Surrogate-model predictions

| Compound | Symmetry | Case | Method | Remark | Result |
|---|---|---|---|---|---|
| cubic diamond (C) | - | complex of substitutional B and interstitial Cl (B_{C}–Cl_{i}) | ML-HSE06 | shallow levels aren't counted | (0/−) defect level above the top of the valence band 4.29 eV |
| β-Si3N4 | P6_3/m, #176 | complex of a substitutional Sn impurity at the Si site and a substitutional Zr impurity at the Si site (Sn_{Si}–Zr_{Si}) | surrogate HSE06 | shallow levels aren't counted | (0/2−) defect level above the top of the valence band 3.99 eV |
| rhombohedral YOF | - | migration of the Ti interstitial, 4+ charge state | ML-estimated r²SCAN | - | migration barrier 2.27 eV |
| BN | F-43m, #216 | complex of a substitutional Hf impurity at the B site and a substitutional Ti impurity at the B site (Hf_{B}–Ti_{B}) | ML-HSE06 | - | complex binding energy (E_F at the VBM, isolated defects minus complex) -0.37 eV |
| monoclinic HfO2 | - | complex of interstitial Cu and interstitial Ni (Cu_{i}–Ni_{i}) | ML-predicted HSE06 | - | complex binding energy ((Cu_{i}–Ni_{i})^{3-} formed from Cu_{i}^{-} + Ni_{i}^{2-}, isolated defects minus complex) 0.42 eV |
| hexagonal La2O3 | P-3m1 | B on La's site next to Sc on La's site | ML-HSE06 | - | complex binding energy (E_F at midgap, isolated defects minus complex) 0.34 eV |
| Si | - | complex of substitutional Be and interstitial Cl (Be_{Si}–Cl_{i}) | surrogate HSE06 | - | complex binding energy (neutral defects, isolated defects minus complex) 2.62 eV |
| 4H-SiC | - | migration of the Ni interstitial, 2+ charge state | ML-estimated HSE06 | - | migration barrier 2.43 eV |